# Estimates from a network trained on simulations for materials that may not exist (not simulated directly)

Formula	Symmetry	System	Theory	Remark	Result
Y4Ta2(CO3)(OH)12·5H2O	P1	-	ML-r²SCAN+rVV10	-	electron effective mass m* 9 m0
tetragonal B2Hf3Ir5	#127	-	ML-r2SCAN	-	Drude plasma frequency 3.9 eV
orthorhombic AgH2ITe	#51	-	ML-r²SCAN+rVV10	-	electron effective mass m* 0.4 m0
triclinic Al17N3O21	#1	S substitutional on N, in the growth environment that most promotes this defect	ML-r²SCAN with HSE06 band edges	further charges may be stable	formation energy with the Fermi level at midgap 1.7 eV
CrAgP2S6 bilayer	-	-	ML-r²SCAN+rVV10	this method failed a lab check	work of adhesion 0.25 J m-2
(100) monoclinic Br7Cs2Nb3O5 surface	#15	from the bulk band edges	ML-r2SCAN	-	ionization potential 6.4 eV
Sb(01-12)/1L GeS	-	-	ML-r²SCAN+rVV10 with HSE06 band edges	this method failed a lab check	electron Schottky barrier 1.1 eV
trigonal As2SeSnZn2	#164	-	ML-r²SCAN+rVV10	-	modulus of rigidity 30 GPa